C<sub>8</sub>H<sub>7</sub>NS (P2<sub>1</sub>) by ML-r2SCAN shifted to the HSE06 gap → onset of direct absorption at 1 per μm 3.88 eV
Al<sub>3</sub>NiTe<sub>5</sub>Mo<sub>2</sub>S<sub>4</sub> (P-1) by ML-r2SCAN shifted to the HSE06 gap → onset of direct absorption at 1 per μm 1.08 eV
SmTl<sub>3</sub>Ge<sub>2</sub>Se<sub>4</sub>S<sub>4</sub> (P2/c) by ML-r2SCAN+rVV10 shifted to the HSE06 gap → onset of direct absorption at 1 per μm 2.48 eV
chlorine monofluoride (P2<sub>1</sub>2<sub>1</sub>2<sub>1</sub>) by ML-r2SCAN+rVV10 shifted to the HSE06 gap → onset of direct absorption at 1 per μm 4.33 eV
AgGa<sub>3</sub>O<sub>4</sub>I<sub>2</sub> (Amm2) by ML-r2SCAN shifted to the HSE06 gap → onset of direct absorption at 1 per μm 2.95 eV
InRuCrF6 (C2) by ML-r2SCAN+U shifted to the HSE06 gap → onset of direct absorption at 1 per μm 2.87 eV
Ba<sub>2</sub>NbO(SbO<sub>4</sub>)<sub>2</sub>F (P2<sub>1</sub>) by ML-r2SCAN shifted to the HSE06 gap → onset of direct absorption at 1 per μm 4.49 eV
BaAgAlTe<sub>3</sub> (Cmcm) by ML-r2SCAN+rVV10 shifted to the HSE06 gap → onset of direct absorption at 1 per μm 1.55 eV
FeSe<sub>6</sub>O<sub>13</sub> (P-1) by ML-r2SCAN+U shifted to the HSE06 gap → onset of direct absorption at 1 per μm 2.04 eV
bismuth telluride (R-3) by ML-r2SCAN+rVV10 shifted to the HSE06 gap → onset of direct absorption at 1 per μm 1.15 eV
Cs<sub>4</sub>OsO<sub>4</sub> (C2/m) by ML-r2SCAN shifted to the HSE06 gap → onset of direct absorption at 1 per μm 2.22 eV
C<sub>18</sub>H<sub>18</sub>Cl<sub>2</sub>Lu<sub>2</sub>O<sub>2</sub> (P-1) by ML-r2SCAN+rVV10 shifted to the HSE06 gap → onset of direct absorption at 1 per μm 4.49 eV